# Properties predicted by machine learning for possibly hypothetical materials (not first-principles results)

Os2Te3Se(0 1 0) slab (space group P2_1) by ML-r2SCAN+rVV10 → surface energy γ 1.34 J m-2